Formula	Symmetry	System	Method	Result
CoHO2	P4/mmm	-	ML-r²SCAN+U	energy separation to the next conduction band of the same spin 0.2 eV
YPd6In	P4/mmm	-	ML-DFT-r2SCAN	cohesive energy per atom with spin-orbit coupling (SOC) 4.6 eV/atom
Ca5Sb4	Pnma	(1 0 0) surface, from the bulk band edges	ML-DFT-HSE06	E_vac − E_CBM 3.0 eV
Y3GaO6	Cmc21	-	ML-DFT-r2SCAN	maximum piezoelectric strain constant in shear 5 pC/N
Ca2OsGa6	P-3m1	-	ML-DFT-r2SCAN	VLT (10 nm film) 22 %
Cs2Ba3I8	C2/m	-	ML-r²SCAN+rVV10 shifted to the HSE06 gap	refractive index n in the crystallographic c direction at λ = 589 nm 1.8
Li2RbNbTe4	I-42m	-	ML-r²SCAN+rVV10 shifted to the HSE06 gap	ideal solar conversion efficiency of a 0.5 micron thick PV cell without phonon-assisted absorption 26 %
Ba2Sr(LiPO4)2(Li2PO4)2	P21/c	(0 1 1) surface	ML-DFT-r2SCAN	average surface stress (f_xx + f_yy)/2 (positive in tension) 0.2 N/m